the CdSiAs₂ (1 1 0) surface (#122) was studied in an ML model of the study of adsorption in HSE06+D4 (starting from r2SCAN's structures), where its energy change on sulfur adsorption using the HSE06 hybrid functional with Grimme's D4 dispersion equals -0.38 eV.

The I_Se defect in AgScSeS (#156) was studied in ML-r2SCAN+rVV10 with HSE06 band edges (remark: further charges may be stable), where its transition level ε(+/0) measured from the VBM equals 1.92 eV.

Within ML-r2SCAN+U, NaCeTi2O6 (Pmn21) is found to have a shear modulus of elasticity of 92 GPa.

Within ML-r²SCAN, the dilute limit of Pt doping in Hf (#194) is found to have an enthalpy of dissolution of the solute from its elemental form of -0.97 eV.

Within ML-r2SCAN+rVV10, Hg₂SiSe₄ (#82) is found to have an isotropic average of the lattice thermal conductivity tensor at 300 K without isotopic disorder (phonon Boltzmann equation, r2SCAN meta-GGA) of 1.00 W/m-K.

amorphous Ni88Al12 oxynitride with 48% N was studied in ML-r2SCAN with HSE06's shift (remark: a learned potential made the glass; this method failed a lab check), where its estimated Tauc band gap equals 2.89 eV.

Within ML-r²SCAN, the Ca₃ZrGe₂O₉ (1 2 0) surface (#14) is found to have an ionization potential (IP) of 5.79 eV.

Within ML-r2SCAN+rVV10 with HSE06 band edges, Ge on As's site in CdSnAsP (I212121) (in the growth that favours it most) (remark: further charges may be stable) is found to have a ΔHf (EF = E_VBM + Eg/2) of 1.14 eV.

Within ML-DD-RSH-CAM, the Se_O defect in LiScO₂ (#166) (remark: further charges may be stable) is found to have a transition level ε(0/-) measured from the VBM of 6.68 eV.

Within ML-HSE, As vacancy in Li12La3As7 (P1) (remark: further charges may be stable) is found to have a transition level ε(0/-) measured from the VBM of 1.46 eV.

Within ML-r2SCAN and r2SCAN+rVV10, DySe₂ (#1) is found to have a static dielectric constant of 23.4.

Within ML-HSE, BaGaSi₅O₂N₇ (#1) is found to have an ε_inf of 3.72.

LuAu₂ScS₄ (#26) (temperature: 300) was studied in ML-r²SCAN, where its isotropic average of the lattice thermal conductivity tensor at 300 K without isotopic disorder (phonon Boltzmann equation, r2SCAN meta-GGA) equals 1.40 W/m-K.

A dilute Si solute in Pd (Fm-3m) was studied in ML-r²SCAN, where its enthalpy of dissolution of the solute from its elemental form equals -1.83 eV.

Within ML-r²SCAN, YAs on Cd2SeTe(110) is found to have a specific interfacial energy of -0.11 J/m^2.

Within ML-r2SCANh, Ba₇SrPd₈Te₈O₄₈ (#149) is found to have an estimated electronic band gap of 3.23 eV.

Within ML-r²SCAN, tin in copper at 800 K is found to have a free energy change per solute atom on segregation from the bulk to grain boundaries of -0.60 eV.

Within ML-r²SCAN, Zr₆C₅Se (#146) is found to have a free-carrier plasma frequency of 3.28 eV.

Within ML-r²SCAN, sodium in palladium at 800 K is found to have a free energy change per solute atom on segregation from the bulk to grain boundaries of -0.21 eV.

Within ML-r2SCAN+rVV10, the Co₂TeSeBr₂ (0 0 1) surface (#25) is found to have a work function Φ of 5.69 eV.

H₂₀C₂₄I₇BrN₂ (#160) was studied in ML-r2SCAN+rVV10, where its hole effective mass mh* equals 3.23 m0.

Within ML-r2SCAN with HSE06's shift, a-W₀.₆₅Al₀.₂₅Te₀.₁O₂.₅₂₅ (remark: a learned potential made the glass; this method failed a lab check) is found to have an estimated Tauc band gap of 4.13 eV.

The O_Sb defect in Ga₄GeSb₂Te (#121) (in the growth environment that most promotes this defect) was studied in ML-r2SCAN+rVV10 with HSE06 band edges (remark: further charges may be stable), where its ΔHf (EF = E_VBM + Eg/2) equals 2.64 eV.

Within ML-r²SCAN, the (110) surface of TiCu4Sn (F-43m) is found to have a surface energy γ of 1.46 J/m^2.

Within ML-r2SCAN+rVV10, the Hf₃Al (1 0 1) surface (#86) is found to have a surface energy γ of 2.22 J/m^2.

Within ML-HSE06+SOC, the In₀.₈₁₂₅Al₀.₁₂₅Ga₀.₀₆₂₅As/CdSe heterojunction on a (001) InAs substrate (remark: this method failed a lab check) is found to have a band offset CBM(CdSe) − CBM(In₀.₈₁₂₅Al₀.₁₂₅Ga₀.₀₆₂₅As) of 0.11 eV.

Within ML-r2SCAN+rVV10, monolayer MoTe2 on Ti2CCl2 is found to have an unrelaxed W_sep of 0.27 J/m^2.

the LaPO₄ (1 1 0) surface (#15) (from the bulk band edges) was studied in ML-r²SCAN, where its ionization potential (IP) equals 5.50 eV.

the In₀.₅Al₀.₅Sb/In₀.₆₈₇₅Al₀.₃₁₂₅Sb heterojunction on a (001) AlP substrate was studied in ML-HSE06+SOC (remark: this method failed a lab check), where its band offset VBM(In₀.₅Al₀.₅Sb) − VBM(In₀.₆₈₇₅Al₀.₃₁₂₅Sb) equals -0.10 eV.

Within ML-r2SCAN+U, La₄NiMn₃O₁₂ (#148) is found to have a me* of 1.09 m0.

Within ML-r²SCAN, Sc₂Mg₂Ti (#139) is found to have a free-carrier plasma frequency of 2.76 eV.

Within ML-r²SCAN, an ErSi contact to InAlAs₂(001) is found to have a specific interfacial energy of -0.24 J/m^2.